Surrogate-model predictions

With ML-estimated HSE, we obtain for Ba on Ga's site next to Be on Ga's site in wurtzite GaN in P63mc (remark: shallow levels aren't counted) a (0/1−) thermodynamic transition level above the valence band edge of 1.13 eV.
Calculations on B on Zn's site next to N on O's site in wurtzite ZnO in P63mc with ML-HSE (remark: shallow levels aren't counted) yield a (1+/0) thermodynamic transition level above the valence band edge of 0.68 eV.
Calculations on a C–Mn defect pair (C_O–Mnᵢ) in HfZrO₄ (HZO) in Pc (compositionally ordered alloy) with ML-predicted HSE (remark: shallow levels aren't counted) yield a (1+/0) thermodynamic transition level above the valence band edge of 3.24 eV.
With estimated HSE, we obtain for a Ge–O defect pair (Ge_Mg–O_Mg) in B1 magnesium oxide (remark: shallow levels aren't counted) a (4+/3+) thermodynamic transition level above the valence band edge of 1.14 eV.